(-211) Pt13Te2 surface (P-1, no. 2)
functional: ML-r2SCAN
WF: 5.2 eV

Mg0.81Ca0.19 glass
functional: ML-r2SCAN
remark: a learned potential made the glass
formation energy per atom: 0.0 eV per atom

Zr2TaC3 (I4/mmm, no. 139)
functional: ML-r2SCAN
ρ(300 K): 20 μΩ·cm

Sr3ScIrO6 (R-3c), neutral Sc vacancy, Sc-rich
functional: ML-r2SCAN
ΔEf: 8.4 eV

SrZr0.75Hf0.25O3/PbSnO3 on BaZrO3(001)
functional: an ML model of a dielectric-dependent hybrid+SOC
remark: this method failed a lab check
ΔEv (first layer relative to the second layer): -0.9 eV

(110) MgSc2O4 surface (P-1, no. 2)
functional: ML-r2SCAN+rVV10
VBM depth below vacuum: 6.0 eV

H31C30S3N5 (P-1, no. 2)
functional: ML-r2SCAN+rVV10
K0: 12 GPa

(100) CaZr9Ga2 surface (I41/amd, no. 141)
functional: ML-RPBE
RPBE adsorption energy of N: -3.1 eV